To the reader: each result here is what a machine-learned model estimates the named functional would give, not a calculation or measurement. Some random noise has been added.

The total neutral-cluster binding energy for a single Zn2V defect in Si, according to surrogate HSE06, is 4.4 eV.
In surrogate r2SCAN, the interfacial segregation energy (energy at the preferred interface site, taking the semiconductor interior as zero) associated with S on the Si sublattice located at the Si(110)/TiPt3 boundary (remark: an idealized interface) is about -2.12 eV.
For the minimum segregation energy (interface minus semiconductor interior, at the most favourable site) for a single N interstitial at the interface of Ge(001) with an overlayer of ZrGe2 (remark: an idealized interface), the surrogate r2SCAN value is -3.2 eV.
Surrogate HSE06 | a cluster of two S and two Te substituted next to a vacancy in germanium (remark: all defects neutral) | overall binding energy | 9.0 eV
As for interstitial Zn at an interface site in the VGe2 (CrSi2 type)/SiGe(110) stack (remark: an idealized interface), the interface segregation energy with surrogate r2SCAN comes out at -2.1 eV.
Surrogate r2SCAN | B substituting for Si at the junction of amorphous Zr0.9Y0.1O1.95 and Si(001) (remark: an idealized interface; a learned potential made the glass) | interface segregation energy (lowest-energy interface site minus semiconductor bulk site) | -0.4 eV
Our surrogate r2SCAN estimate of the best-site segregation energy (interface minus semiconductor interior) for an interstitial Ag atom at the interface of Si(001) with an overlayer of Ca5Ge3 (remark: an idealized interface) is -1.9 eV.
Question: For a single Li interstitial at the interface of Ge(001) with an overlayer of Ag (remark: an idealized interface), what is the segregation energy (final minus initial energy as the dopant leaves the semiconductor interior for the best interface site) in surrogate r2SCAN? Answer: about -0.6 eV.
Within surrogate r2SCAN, the interfacial segregation energy (energy at the preferred interface site, taking the semiconductor interior as zero) for a single In atom replacing Si at an interface site in the amorphous Ho2Si2O7/Si(001) stack (remark: an idealized interface; a learned potential made the glass) comes to -0.1 eV.
With the surrogate r2SCAN functional, the dopant segregation energy for one vanadium atom in an interstitial position at the plane of contact between YPt2 and Si(110) (remark: an idealized interface) works out to -2.2 eV.
Note that the surrogate HSE06 pair binding strength (energy by which the neutral pair lies below its separate neutral constituents) for Ba at a site normally held by Ti with a single O interstitial as its nearest neighbour in anatase TiO2 is 0.5 eV.
Turning to Pd(001) deposited over S at 13.1 atoms per nm² on PdCoO2(01-12) (delafossite structure) (remark: not checked against measurements), the surrogate r2SCAN relaxed work of separation (impurity left on the energetically preferred surface) amounts to 1.0 J/m2.
Note that the surrogate HSE06 neutral-pair binding energy for a single Au adatom as a nearest neighbour of a single F adatom in monolayer WSe2 is 3.20 eV.
For the 1NN complex of a single O vacancy with Zn substituting for Si in hafnon, HfSiO4 (remark: all defects neutral), surrogate HSE06 gives the binding energy as 6.5 eV.
Surrogate r2SCAN | one B atom in place of a host Si atom at the interface of Sr (fcc) on Si(111) (remark: an idealized interface) | best-site segregation energy (interface minus semiconductor interior) | -0.5 eV
Entry for Cu(001) on valentinite-type Sb2O3(100) with P at an areal density of 9.0 nm^-2 between them (remark: this method failed a lab check: a work of adhesion's change between two substrates): surrogate r2SCAN+rVV10 interfacial work of separation = 0.5 J/m2.
The table lists the surrogate HSE06 defect binding energy (pair and separate parts all uncharged, positive means bound) for one vanadium atom in an interstitial position and an interstitial Cu atom in adjacent positions in the zinc-blende InP lattice as 0.42 eV.
What does surrogate HSE06 give for the binding energy of Se substituting for O and one Pt atom in place of a host La atom in adjacent positions in the LaAlO3 (R-3c) lattice (remark: all defects neutral)? 2.3 eV.
